Within ML-r2SCAN with HSE06 band edges, a Se monovacancy (VSe) in ordered Cd0.75Zn0.25Se (P-43m) (at the chemical potential limit most favorable to the defect) (remark: further charges may be stable) is found to have a midgap formation energy of 1.3 eV.
Ca/Mn site exchange in Ca3Mn3Fe14Ir2 (Pn-3m) (charge: 0) was studied in ML-DFT-r2SCAN, where its energy cost of swapping two nearby atoms equals 1.2 eV.
Within ML-DFT-r2SCAN, Na3PO4 (I-42m) is found to have an enthalpy of formation of -2.3 eV atom⁻¹.
ZnIn6P2S6O (Pc) was studied in ML-r2SCAN and r2SCAN+rVV10, where its ε(0) equals 10.
A (0 1 1)-oriented surface of HfCoGe (Imm2) was studied in ML-RPBE, where its energy of hydrogen adsorption with the revised Perdew–Burke–Ernzerhof (RPBE) functional equals -0.9 eV.
MgZrO3 (R-3) was studied in ML-PBE0, where its ε(0) equals 15.
La2Ag4ZnV3 (P-4m2) was studied in ML-DFT-r2SCAN, where its predicted bandgap energy equals 0.0 eV.
Within ML-HSE06 on a learned potential's paths, vacancy-mediated Zn self-diffusion in ordered ZnTe0.5S0.5 (P3_221) (ion charge: 2, path: the easiest) is found to have a migration energy ΔE_m of 0.8 eV.
Within ML-r2SCANh, Be15CdSi16As32 (I-4) is found to have an ε_∞ of 9.
the interface between CuPd(110) and monoclinic tungsten trioxide-structured WO3(010) was studied in ML-r2SCAN+rVV10 (remark: this method failed a lab check), where its work of separation W_sep equals 0.7 J/m².
Within ML-r2SCAN+rVV10 with HSE06 band edges, a C2/c VS4(11-1)/F-43m ZnS(110) junction is found to have a hole barrier from VS4 into ZnS of 0.8 eV.
Within ML-r2SCAN+rVV10, melt-quenched amorphous SiO2/Al2O3-doped HfO2 (16.8 mol% SiO2 and 4.7 mol% Al2O3) (remark: a learned potential made the glass) is found to have a formation energy relative to the pure elements of -3.6 eV atom⁻¹.